Estimated by a model fitted to DFT

wurtzite AlN, lithium atom at an interstitial site beside a calcium atom occupying an aluminum site | surrogate HSE06 (remark: shallow levels aren't counted) | position of the +1/0 level above the VBM: 0.63 eV